Estimated by a model fitted to DFT

Formula	Method	Remark	Interfacial work of separation [J m⁻²]
AlN(0001)B deposited on FeAs2(001)	ML-predicted r2SCAN+rVV10	-	2.57
Al2Ge2O7(100) deposited on AgScSe2(10-12)	ML-predicted r2SCAN+rVV10	-	0.69
LuIr2(110) deposited on Gd3GaO6(110)	ML-predicted r2SCAN+rVV10	this method failed a lab check: work of separation	2.08
SrWO4(001) deposited on Cs2ZrCl6(100)	ML-predicted r2SCAN+rVV10	-	0.24
In(001) deposited on SrGd2O4(001)	ML-predicted r2SCAN+rVV10	this method failed a lab check: work of separation	0.76
NiB(111) deposited on PtP2(110)	ML-predicted r2SCAN+rVV10	this method failed a lab check: work of separation	2.09
CuAl2(110) deposited on Sr(0001)	ML-predicted r2SCAN+rVV10	-	1.74
P4/mmm FePt(001) on I-42d SiO2(110)	ML-predicted r2SCAN+rVV10	this method failed a lab check: work of separation	2.07
NbIr3(100) deposited on V2GaC(0001)	ML-predicted r2SCAN+rVV10	-	6.22
Ir3Ge7(100) deposited on Ag(100)	ML-predicted r2SCAN+rVV10	-	1.92
Ta2Se(001) deposited on TiGa3(001)	ML-predicted r2SCAN+rVV10	-	1.13
NbRh3(100) deposited on TaO2(110)	ML-predicted r2SCAN+rVV10	-	2.64
Ta3AlC2(0001) deposited on TaSb2(10-1)	ML-predicted r2SCAN+rVV10	-	2.46
NiB(010) deposited on TiAl3(112)	ML-predicted r2SCAN+rVV10	-	3.16
NiAl(110)/MnP-structured PtSi(111) interface	ML-predicted r2SCAN+rVV10	this method has passed no lab check, and failed one on pairs that react	2.84
PdGa(110) deposited on KAlF4(001)	ML-predicted r2SCAN+rVV10	this method failed a lab check: work of separation	0.22